Estimated by a model fitted to DFT

Li₃N(101̄0) on a Rb₂S(110) substrate by ML-r2SCAN+rVV10 => W_sep 0.4 J/m²
KYS₂(101̄4) on a FeAs₂(010) substrate by ML-r2SCAN+rVV10 => W_sep 0.4 J/m²